A fitted model's guesses

When In0.125Al0.8125Ga0.0625As0.875Sb0.125/Al0.4375Ga0.5625As0.25Sb0.75 on In0.535Al0.465As(110) is calculated with ML-HSE06+SOC (remark: this method failed a lab check), the hole barrier from the first layer into the second is -0.70 eV. We ran ML-HSE06 on the (114) surface of AgGa3As2Te2 [P-4m2] (from the bulk band edges) and found that its ionization potential is 5.03 eV. We ran ML-r2SCAN+U on triclinic lutetium magnesium titanium oxide (Lu₇MgTi₄O₂₄) [No. 1] and found that its bulk modulus is 154 GPa. We ran ML-r2SCAN+rVV10 on the In(101)/ML GaTe contact and found that its unrelaxed work of separation is 0.34 J/m². When NiAs on an AlN(0001̄) substrate is calculated with ML-r2SCAN with HSE06 band edges (remark: this method failed a lab check), the electron barrier is 3.08 eV. When monoclinic RbAgSeO₄(111) surface [No. 9] (from the bulk band edges) is calculated with ML-HSE06, the ionization potential is 6.46 eV. We ran ML-r2SCAN+rVV10 on the (101̄) face of monoclinic strontium magnesium bismuth antimonide (Sr₂MgBiSb) [No. 11] (from the bulk band edges) and found that its ionization potential is 3.39 eV. When tetragonal cesium lithium zinc sulfide (CsLiZnS₂) [No. 119] is calculated with ML-HSEsol, the electronic permittivity is 4.12. When the (110) face of monoclinic magnesium hafnium nitride (MgHfN₂) [No. 13] (from the bulk band edges) is calculated with ML-HSE06, the ionization potential is 4.74 eV. We ran ML-r2SCAN+rVV10 with HSE06 band edges on Na(110) bonded to BaSO₄(001) (baryte type) and found that its electron barrier is 2.10 eV. When the (110) surface of GdAlO3 [Imma] (from the bulk band edges) is calculated with ML-HSE06, the ionization potential is 7.61 eV. We ran ML-r2SCAN+rVV10 on SiC(110) (F4̄3m) with a B2 TmTl(100) overlayer (remark: this method failed a lab check) and found that its work of separation is 3.61 J/m². We ran ML-r2SCAN on non-crystalline Fe₀.₃Zr₀.₁B₀.₃₄P₀.₂₆ (remark: a learned potential made the glass; the modulus is about 15% above a fully relaxed glass's) and found that its Young's modulus is 174 GPa. We ran ML-r2SCAN with HSE06 band edges on interstitial Li in Ga2O3 [Pbcn] (in the growth that favours it most) (remark: further charges may be stable) and found that its formation energy with Fermi level in mid gap is 1.84 eV. We ran ML-r2SCAN+U on cubic Te₂Sb₂O₇ [No. 227] (300 K) and found that its isotopically pure lattice thermal conductivity is 1.54 W/(m K). We ran ML-r2SCAN on ScCdGaAu [Cmcm] and found that its formation energy is -0.51 eV/atom. When NiMoF6 [P-1] is calculated with ML-HSE06, the electronic permittivity is 2.56. We ran ML-r2SCAN+rVV10 on orthorhombic cesium beryllium vanadium sulfide (CsBeVS₃) [No. 20] and found that its bulk modulus is 35.1 GPa. We ran ML-r2SCAN with HSE06 band edges on Nb₃Sn on an α-Ga₂O₃(0001) substrate (remark: this method failed a lab check) and found that its electron barrier is 0.68 eV. We ran ML-r2SCAN with hybrid band edges on the a-Sr₀.₈Lu₀.₂O₁.₁/Si interface (remark: a learned potential made the glass; this method failed a lab check) and found that its electron barrier is 0.98 eV. When orthorhombic Rb₄AuOI(041) surface [No. 63] is calculated with ML-r2SCAN+rVV10, the ionization potential is 2.44 eV. When the (011̄5) face of rhombohedral strontium gallium bromide (SrGa₂Br₆) [No. 146] is calculated with ML-r2SCAN+D4, the ionization potential is 6.66 eV. We ran an ML model of a learned potential on amorphous Si54Al35Sr11 oxide and found that its density is 2.64 g/cm³. We ran ML-r2SCAN on Al2Tl2Zn3Fe12MoSe28 [P1] and found that its electron effective mass is 6.0 m_e.